Learned estimates of DFT results for materials that may not exist (not simulated directly).

## ordered Sr0.5Ca0.5S (10-14) (R-3m), from the bulk band edges
ML-r²SCAN results
ionization energy: 4.87 eV

## BaV2O6 (110) (Pbcn), from the bulk band edges
ML-r²SCAN results
ionization energy: 7.35 eV

## C8HSe4O2Rb (001) (P21/c), from the bulk band edges
ML-HSE results
ionization energy: 5.31 eV

## CaAu2Br8 (001) (P21/c), from the bulk band edges
ML-r2SCAN+U results
ionization energy: 7.32 eV

## Na2PbBr6 (110) (P4/mnc), from the bulk band edges
ML-r2SCAN+rVV10 results
ionization energy: 7.33 eV

## KPdPSe4 (001) (I4/mcm), from the bulk band edges
ML-r2SCAN+rVV10 results
ionization energy: 4.63 eV

## RaVAs2O8 (110) (P21/c), from the bulk band edges
ML-r2SCAN+U results
ionization energy: 6.77 eV

## Ge29Te21Se2S7 (Pmn21), (120) surface, from the bulk band edges
ML-r2SCAN+rVV10 results
ionization energy: 4.81 eV

## Rb2BiMoO4(PO4) (Ibca), (001)-oriented surface, from the bulk band edges
ML-r²SCAN results
ionization energy: 6.39 eV

## Ba7Al4S13 (110) (C2/c), from the bulk band edges
ML-HSE results
ionization energy: 5.58 eV

## CoMoTeO6 (P21212), (001) surface, from the bulk band edges
ML-HSE results
ionization energy: 8.21 eV

## CaF2 (110) (P42/mnm), from the bulk band edges
ML-r2SCAN+U results
ionization energy: 9.34 eV